1. double-layer CoSbSe3: ML-r²SCAN+rVV10 (remark: this method failed a lab check) work of separation 0.400 J/m2
2. F1 Mn1 Te1 (P3m1, No. 156): ML-r²SCAN+rVV10 bulk modulus K 38.6 GPa